P6<sub>3</sub> LiNaO<sub>4</sub>Se? ML-estimated elastic constant C44 is 24 GPa.